Values estimated by a neural network for possibly hypothetical materials (not simulated directly).

Calculations on LaOs2 on SiGe(001) with ML-r²SCAN yield an interface energy per unit area of -0.87 J/m^2.